Predictions of a model fitted to DFT for materials that may not exist.

Q: What does ML-r2SCAN with HSE06's shift give for melt-quenched amorphous As$_2$Se$_{59}$Te$_{39}$ (remark: a learned potential made the glass; this method failed a lab check)?
A: The estimated Tauc gap is 0.83 eV.

Q: What does ML-r2SCAN with HSE06's shift give for amorphous Hf56Ti30Ta14 oxide (remark: a learned potential made the glass; this method failed a lab check)?
A: The estimated Tauc gap is 4.32 eV.

Task: estimate the ML-r2SCAN with HSE06's shift result for melt-quenched amorphous Ga$_{21}$Se$_{17}$Si$_{41}$Te$_{21}$ (remark: a learned potential made the glass; this method failed a lab check).
Answer: estimated Tauc gap 1.14 eV

Q: What does ML-r2SCAN with HSE06's shift give for melt-quenched amorphous Si$_{0.56}$Mg$_{0.24}$Y$_{0.11}$Al$_{0.09}$O$_x$N$_y$ (N/(N+O) = 0.39) (remark: a learned potential made the glass; this method failed a lab check)?
A: The estimated Tauc gap is 4.94 eV.